A fitted model's guesses for possibly hypothetical materials.

In7GaO12 (space group C2/c), S on O's site, in the growth that favours it most; ML-r2SCAN with HSE06 band edges (remark: further charges may be stable); formation energy in the +2 charge state with the Fermi level at the valence band maximum -0.49 eV
InGa3As4 (space group P-43m), As on In's site, in the growth that favours it most; ML-r2SCAN+rVV10 with HSE06 band edges (remark: further charges may be stable); formation energy in the +2 charge state with the Fermi level at the valence band maximum 0.33 eV
ZnCa2Se2S (space group Cmc2_1), point defect Li_Ca, in the growth that favours it most; ML-r2SCAN+rVV10 with HSE06 band edges (remark: further charges may be stable); formation energy in the +2 charge state with the Fermi level at the valence band maximum 0.82 eV
ZnSe (space group P3221), Zn vacancy, in the growth that favours it most; ML-r2SCAN+rVV10 with HSE06 band edges (remark: further charges may be stable); formation energy in the +2 charge state with the Fermi level at the valence band maximum 1.29 eV
Cu2MgSiTe4 (space group I-42m), point defect Si_Mg, in the growth that favours it most; ML-r2SCAN+rVV10 with HSE06 band edges (remark: further charges may be stable); formation energy in the +2 charge state with the Fermi level at the valence band maximum 0.55 eV
Zr2N2S (space group Immm), Si on N's site, in the growth that favours it most; ML-r2SCAN with HSE06 band edges (remark: further charges may be stable); formation energy in the +2 charge state with the Fermi level at the valence band maximum 0.91 eV
SrBi6O4(PO4)4 (space group P-1), point defect C_Bi, in the growth that favours it most; ML-r2SCAN with HSE06 band edges (remark: further charges may be stable); formation energy in the +2 charge state with the Fermi level at the valence band maximum -0.28 eV
GeSeTe (space group P2_1/c), point defect Se_i, in the growth that favours it most; ML-r2SCAN+rVV10 with HSE06 band edges (remark: further charges may be stable); formation energy in the +2 charge state with the Fermi level at the valence band maximum 0.85 eV
strontium indium tantalum oxide (Sr2InTaO6) (space group C2/m), point defect N_O, in the growth that favours it most; ML-r2SCAN with HSE06 band edges (remark: further charges may be stable); formation energy in the +2 charge state with the Fermi level at the valence band maximum -0.60 eV
lanthanum zirconium oxide (La4Zr3O12) (space group P1), point defect Al_Zr, in the growth that favours it most; ML-r2SCAN with HSE06 band edges (remark: further charges may be stable); formation energy in the +2 charge state with the Fermi level at the valence band maximum -0.07 eV
ordered MgS0.25Se0.75 (space group P-43m), point defect V_Mg, in the growth that favours it most; ML-r2SCAN+rVV10 with HSE06 band edges (remark: further charges may be stable); formation energy in the +2 charge state with the Fermi level at the valence band maximum 1.17 eV
ThNBr (space group P4/nmm), point defect Nd_Th, in the growth that favours it most; ML-r2SCAN+rVV10 with HSE06 band edges (remark: further charges may be stable); formation energy in the +2 charge state with the Fermi level at the valence band maximum 0.00 eV
ZnBi6P4O20 (space group P-1), point defect P_Bi, in the growth that favours it most; ML-r2SCAN with HSE06 band edges (remark: further charges may be stable); formation energy in the +2 charge state with the Fermi level at the valence band maximum -1.89 eV
terbium vanadium oxide (TbVO4) (space group Pbcn), point defect O_i, in the growth that favours it most; ML-r2SCAN with HSE06 band edges (remark: further charges may be stable); formation energy in the +2 charge state with the Fermi level at the valence band maximum 0.57 eV
Cu2CdGeS4 (space group I-42m), Ge vacancy, in the growth that favours it most; ML-r2SCAN with HSE06 band edges (remark: further charges may be stable); formation energy in the +2 charge state with the Fermi level at the valence band maximum 2.83 eV
K3BAs2 (space group C2/c), Fe on K's site, in the growth that favours it most; ML-r2SCAN+rVV10 with HSE06 band edges (remark: further charges may be stable); formation energy in the +2 charge state with the Fermi level at the valence band maximum 2.84 eV
MgHg3S4 (space group P-43m), Mg vacancy, in the growth that favours it most; ML-r2SCAN+rVV10 with HSE06 band edges (remark: further charges may be stable); formation energy in the +2 charge state with the Fermi level at the valence band maximum 0.06 eV
Zn2AlSbS2 (space group Cmc2_1), point defect V_Al, in the growth that favours it most; ML-r2SCAN with HSE06 band edges (remark: further charges may be stable); formation energy in the +2 charge state with the Fermi level at the valence band maximum 2.30 eV
Li2CdGeSe2S2 (space group I4/mcm), point defect V_Ge, in the growth that favours it most; ML-r2SCAN with HSE06 band edges (remark: further charges may be stable); formation energy in the +2 charge state with the Fermi level at the valence band maximum 0.47 eV
CaSnSi4O10 (space group P4/ncc), interstitial Ca, in the growth that favours it most; ML-r2SCAN with HSE06 band edges (remark: further charges may be stable); formation energy in the +2 charge state with the Fermi level at the valence band maximum -1.50 eV
InAl7N8 (space group Cm), interstitial N, in the growth that favours it most; ML-r2SCAN with HSE06 band edges (remark: further charges may be stable); formation energy in the +2 charge state with the Fermi level at the valence band maximum 2.84 eV
MgHg2Se3 (space group Imm2), Se vacancy, in the growth that favours it most; ML-r2SCAN with HSE06 band edges (remark: further charges may be stable); formation energy in the +2 charge state with the Fermi level at the valence band maximum -0.19 eV
NaVO2Br2 (space group P2_1), point defect Br_i, in the growth that favours it most; ML-r2SCAN with HSE06 band edges (remark: further charges may be stable); formation energy in the +2 charge state with the Fermi level at the valence band maximum -0.46 eV
Gd3O4I (space group Cmcm), point defect V_O, in the growth that favours it most; ML-r2SCAN with HSE06 band edges (remark: further charges may be stable); formation energy in the +2 charge state with the Fermi level at the valence band maximum -5.42 eV
scandium vanadium oxide (ScVO4) (space group C2/c), point defect As_O, in the growth that favours it most; ML-r2SCAN with HSE06 band edges (remark: further charges may be stable); formation energy in the +2 charge state with the Fermi level at the valence band maximum -0.88 eV
barium cadmium telluride (BaCd2Te3) (space group Cc), point defect Sr_Ba, in the growth that favours it most; ML-r2SCAN+rVV10 with HSE06 band edges (remark: further charges may be stable); formation energy in the +2 charge state with the Fermi level at the valence band maximum 1.07 eV
ε-In2S3, point defect N_S, in the growth that favours it most; ML-r2SCAN with HSE06 band edges (remark: further charges may be stable); formation energy in the +2 charge state with the Fermi level at the valence band maximum 1.64 eV
Y2ZnS4 (space group Pnma), P on S's site, in the growth that favours it most; ML-r2SCAN with HSE06 band edges (remark: further charges may be stable); formation energy in the +2 charge state with the Fermi level at the valence band maximum 0.29 eV
Ca2(Se2O5)(SeO3) (space group P-1), point defect C_O, in the growth that favours it most; ML-r2SCAN with HSE06 band edges (remark: further charges may be stable); formation energy in the +2 charge state with the Fermi level at the valence band maximum 1.42 eV
potassium manganese chromium sulfide (K2MnCr2S6) (space group C2/m), point defect K_i, in the growth that favours it most; ML-r2SCAN with HSE06 band edges (remark: further charges may be stable); formation energy in the +2 charge state with the Fermi level at the valence band maximum 1.21 eV
Mg4N2S (space group Cmcm), point defect N_i, in the growth that favours it most; ML-r2SCAN with HSE06 band edges (remark: further charges may be stable); formation energy in the +2 charge state with the Fermi level at the valence band maximum 1.22 eV
Sr3B2P4 (space group C2/c), point defect Be_B, in the growth that favours it most; ML-r2SCAN with HSE06 band edges (remark: further charges may be stable); formation energy in the +2 charge state with the Fermi level at the valence band maximum 1.06 eV